compound & symmetry & case & theory & remark & result \\
\hline
Pt₅RhNi₄ & #123 & - & ML-r2SCAN & - & predicted energy band gap 0.00 eV \\
SnMgCs₄As₂Te₂ & #49 & temperature: 300 & ML-r2SCAN & - & average lattice thermal conductivity κL at 300 K without isotope scattering (Boltzmann transport equation, r2SCAN) 0.42 W/(m·K) \\
a-LaZrTaOx (La:Zr:Ta = 35:34:31) & - & - & ML-r2SCAN & a learned potential made the glass & low-frequency dielectric constant 22.5 \\
Au₂RuAg₂InAl & #7 & neutral In vacancy (V_In), In-rich & ML-r2SCAN & - & energy of formation 1.54 eV \\
a-Si-Y-Al-O-N (cation ratio Si:Y:Al = 66:21:13, N/(N+O) = 0.32) & - & - & ML-HSE06 & a learned potential made the glass & predicted band gap including tail states 4.58 eV \\
Ag7NbO6 & P1 & - & ML-r2SCAN & - & r2SCAN high-frequency relative permittivity 6.74 \\
Pb7SnO16 & P-1 & neutral O vacancy, O-rich & ML-r2SCAN & - & energy of formation 1.08 eV \\
Ca5Ag3 on BAs(110) & - & - & ML-r2SCAN & - & interface energy per unit area -0.82 J/m^2 \\